ML estimates:

formula & space group & case & method & isochoric heat capacity Cv [MJ/(m³ K)] \\
\hline
BeNa$_{4}$P$_{2}$ & R-3m & at T = 300 K & ML-r²SCAN+rVV10 & 1.67 \\
Eu$_{7}$Cl$_{2}$F$_{12}$ & P-6 & at T = 300 K & ML-r2SCAN & 2.38 \\
CaSbMnFeO$_{6}$ & Pc & at T = 300 K & ML-r²SCAN+U & 2.86 \\
MgHgTe2 & Pmn21 & at 300 K & ML-r²SCAN+rVV10 & 1.17 \\
HgAl4P4Se & R3m & at 300 K & ML-r2SCAN & 1.63 \\
BaThB$_{2}$O$_{6}$ & R-3 & at T = 300 K & ML-r2SCAN & 1.89 \\
CdLuNaTe$_{3}$ & Cmcm & at T = 300 K & ML-r²SCAN+rVV10 & 1.31 \\
V2GeO7 & Ama2 & at 300 K & ML-r2SCAN & 1.96 \\
BeBa$_{2}$S$_{3}$ & Pnma & at T = 300 K & ML-r²SCAN+rVV10 & 1.48 \\
Zn$_{7}$S$_{10}$ & R32 & at T = 300 K & ML-r2SCAN & 1.77 \\
TaGd$_{3}$Li$_{4}$Sb$_{2}$O$_{14}$ & P-1 & at T = 300 K & ML-r2SCAN & 2.73 \\
LuKO$_{2}$ & Imm2 & at T = 300 K & ML-r2SCAN & 2.23 \\
PdAc$_{2}$O$_{4}$ & P4/ncc & at T = 300 K & ML-r2SCAN & 2.07 \\
Ca$_{4}$P$_{6}$N$_{12}$O & I-43m & at T = 300 K & ML-r2SCAN & 1.91 \\
Sr5VN5 & Pbcm & at 300 K & ML-r2SCAN & 1.90 \\
Cd2OSe & Cm & at 300 K & ML-r2SCAN & 1.74 \\
Ir$_{4}$FeZnO$_{8}$ & Cm & at T = 300 K & ML-r²SCAN+U & 2.72 \\
PtZrO4 & Ima2 & at 300 K & ML-r2SCAN & 2.58 \\
Sr$_{4}$O$_{3}$F$_{2}$ & C2/m & at T = 300 K & ML-r2SCAN & 2.00 \\
Na$_{3}$Rb$_{2}$S$_{6}$O$_{9}$ & Imma & at T = 300 K & ML-r2SCAN & 1.77 \\
TlPdF6 & P-1 & at 300 K & ML-r2SCAN & 2.53 \\
Pb2Be8AlTaO14 & Pmc21 & at 300 K & ML-r2SCAN & 2.72 \\
PtGa$_{6}$Zr$_{4}$Ca$_{2}$O$_{15}$ & P4/mmm & at T = 300 K & ML-r2SCAN & 2.52 \\
CaAs & P-62m & at 300 K & ML-r²SCAN+rVV10 & 1.50 \\